Task: estimate the ML-r²SCAN result for rhombohedral CrBi16Pd7 (R-3m, #166) (remark: without LO-TO splitting).
Answer: highest phonon wavenumber at q = 0 (without LO–TO splitting) 168 cm^-1

Task: estimate the ML-r2SCAN+rVV10 result for Ba6Te3SeS2 (P21) (remark: without LO-TO splitting).
Answer: highest phonon wavenumber at q = 0 (without LO–TO splitting) 188 cm^-1